Formula & Space group & Theory & Elastic constant (C11) [GPa] \\
\hline
Rh4 Sc3 Ta1 & I4/mmm & ML-DFT (r2SCAN) & 220 \\